Estimates, from a fitted model

For each compound: ML-estimated Young modulus [GPa]; ML-estimated total thermal conductivity [W/(m K)]
Ba₃IrB₃N₃: 86 2.41
Li₂P₇H₂₇O₉: 21.0 1.56
Mo₆Fe₄Al₁₂Mg₅Ce₅: 136 2.64
AlO₂Ti₃: 230 5.7
neodymium pyrogermanate: 148 2.21
Pd₄Sb₇.₅₈Sn₄.₄₂: 86 16.9
Ni₀.₄₈Cu₀.₅₂: 171 142
Mn₆Zr₇ (R-3m, rhombohedral): 130 6.4